Estimated by a model fitted to DFT

Calculations on hexagonal Ti2InN(0001)/tetragonal Hf2Ge(112) with ML-predicted r2SCAN+rVV10 yield a work of separation of 4.1 J/m2.
With ML-predicted r2SCAN+rVV10, we obtain for Ca(111) on a ZnO(11−20) substrate (remark: this method failed a lab check: a work of adhesion's change between two substrates) a work of separation of 2 J/m2.
With ML-predicted r2SCAN+rVV10, we obtain for Fm-3m Pd(110) on C2/m Zn2V2O7(021) (remark: this method failed a lab check: work of separation) a work of separation of 1.2 J/m2.
Calculations on cubic NiAl(111)/monoclinic TaSe3(10-1) with ML-predicted r2SCAN+rVV10 yield a work of separation of 1.1 J/m2.
With ML-predicted r2SCAN+rVV10, we obtain for Rh(001) on a TiC(110) substrate (remark: this method has passed no lab check, and failed one on pairs that react) a work of separation of 5.4 J/m2.
With ML-predicted r2SCAN+rVV10, we obtain for tetragonal NbP(101)/fcc Cu(111) a work of separation of 3 J/m2.
Calculations on Fm-3m Au(111) on Pm-3m SrHg(100) with ML-predicted r2SCAN+rVV10 yield a work of separation of 2.3 J/m2.
With ML-predicted r2SCAN+rVV10, we obtain for bcc Na(110)/A15 Nb3Au(100) a work of separation of 1.5 J/m2.
Calculations on Pm-3m TmTl(111) on P63/mmc MoSe2(0001) with ML-predicted r2SCAN+rVV10 (remark: this method failed a lab check: work of separation) yield a work of separation of 1.2 J/m2.
Calculations on tetragonal Hf3Te2(001)/fcc Al(110) with ML-predicted r2SCAN+rVV10 yield a work of separation of 0.5 J/m2.
Calculations on cubic YPt3(100)/cubic LuPd(111) with ML-predicted r2SCAN+rVV10 yield a work of separation of 4.2 J/m2.
Calculations on tetragonal Hf2Si(211)/cubic Ir(111) with ML-predicted r2SCAN+rVV10 yield a work of separation of 5.4 J/m2.
With ML-predicted r2SCAN+rVV10, we obtain for orthorhombic YGe(001)/tetragonal Bi2O2Se(112) (remark: this method failed a lab check: work of separation) a work of separation of 1.9 J/m2.
Calculations on 413 MAX phase AlTi4N3(0001)/orthorhombic SrCaSn(100) with ML-predicted r2SCAN+rVV10 (remark: this method failed a lab check: work of separation) yield a work of separation of 1.5 J/m2.
Calculations on Pnma NiGe(101) on Im-3m Li(110) with ML-predicted r2SCAN+rVV10 yield a work of separation of 2.1 J/m2.
Calculations on Fm-3m YSe(100) on Fm-3m MgO(100) with ML-predicted r2SCAN+rVV10 (remark: this method failed a lab check: work of separation) yield a work of separation of 0.4 J/m2.